Machine-learned estimates follow: all values approximate what the named method would give, and none is a calculation or measurement. Some random noise has been added.

With exchange and correlation described by ML-estimated r2SCAN meta-GGA, the segregation energy (energy change on moving the dopant from inside the semiconductor to its most stable interface site) for a single vanadium interstitial placed at the ScGe-on-SiGe(110) interface (remark: an idealized interface) is -1.39 eV.
Going by ML-estimated r2SCAN meta-GGA, the dopant segregation energy for the F_i defect at an interface site in the Nb2AlC (MAX phase)/Ge(110) stack (remark: an idealized interface) should be -1.11 eV.
Q: What is the ML-estimated r2SCAN meta-GGA segregation energy (minimum dopant energy over interface sites minus its energy within the semiconductor) for one vanadium atom in an interstitial position in the interfacial region of Si0.7Ge0.3O2/Si(100) (remark: an idealized interface; a learned potential made the glass)? A: 0.2 eV.
Note that the ML-estimated r2SCAN meta-GGA segregation energy (minimum dopant energy over interface sites minus its energy within the semiconductor) for substitutional Al on the Si site where TaSn2 meets Si(100) (remark: an idealized interface) is about -1.7 eV.
Note on Ga on the Si sublattice at the plane of contact between PdCu3 and Si(111) (remark: an idealized interface): minimum segregation energy (interface minus semiconductor interior, at the most favourable site) with ML-estimated r2SCAN meta-GGA is about -1.0 eV.
Q: What is the ML-estimated r2SCAN meta-GGA dopant segregation energy (positive if the dopant prefers the semiconductor interior to every interface site) for a single Zn atom replacing Ge at the Ge(100) face beneath a layer of ErGa3 (remark: an idealized interface)? A: -1.0 eV.
System: a single Be atom replacing Si at the buried interface of Y5Ge3-covered Si(111) (remark: an idealized interface); functional: ML-estimated r2SCAN meta-GGA; interfacial segregation energy (energy at the preferred interface site, taking the semiconductor interior as zero): about -2.2 eV.
The segregation energy (energy change on moving the dopant from inside the semiconductor to its most stable interface site) obtained with ML-estimated r2SCAN meta-GGA for Ga on the Si sublattice at the interface that Si(100) forms with Sc0.8Y0.2O1.5 (remark: an idealized interface; a learned potential made the glass) is about 0.01 eV.
The ML-estimated r2SCAN meta-GGA number for the bulk-to-interface transfer energy (dopant energy at the best interface site minus that in the semiconductor) of Be on a host lattice site located at the Si(110)/TaGe2 boundary (remark: an idealized interface) is -2.0 eV.
What does ML-estimated r2SCAN meta-GGA give for the segregation energy (best interface site versus semiconductor bulk, negative values favour pile-up) of an extra Na atom between lattice sites at the boundary between Si(110) and a film of VPt2 (relaxed from COD 1538092) (remark: an idealized interface)? -2.16 eV.
With ML-estimated r2SCAN meta-GGA, the interface segregation energy (lowest-energy interface site minus semiconductor bulk site) for a substitutional Sb atom at the buried interface of ZrRh3 (relaxed from COD 1539035)-covered Si(100) (remark: an idealized interface) is -1.0 eV.
For reference, the ML-estimated r2SCAN meta-GGA segregation energy (dopant energy at the best interface site minus that inside the semiconductor) for the ScSn2/Si(110) interface with In at a site normally held by Si (remark: an idealized interface) is -1.34 eV.
If you need the best-site segregation energy for an interstitial Ni atom in the interfacial region of HfN/Si(111) (remark: an idealized interface), ML-estimated r2SCAN meta-GGA gives -1.2 eV.
Note that the ML-estimated r2SCAN meta-GGA segregation energy (final minus initial energy as the dopant leaves the semiconductor interior for the best interface site) for an interstitial Zr atom at the boundary between Si(100) and a film of Ta2Co (remark: an idealized interface) is -3.1 eV.
Question: For the Ga-on-Si substitution at the plane of contact between Tb2O3 and Si(100) (remark: an idealized interface; a learned potential made the glass), what is the dopant segregation energy (best interface site relative to the semiconductor interior, negative if the interface is preferred) in ML-estimated r2SCAN meta-GGA? Answer: -0.3 eV.
